Machine-learning estimates, not calculations

* 4H-SiC [P63mc], Si on C's site next to a vacancy of Si: estimated HSE06 (remark: shallow levels aren't counted) trap level E_t − E_v (-2/-1) 2.34 eV
* monoclinic hafnium oxide, vanadium interstitial defect complexed with a Hf vacancy: surrogate HSE06 pair binding energy (> 0 is attractive) for (V_Hf-vanadium_i)^{-1} formed from V_Hf^{-4} + vanadium_i^{+3} 5.49 eV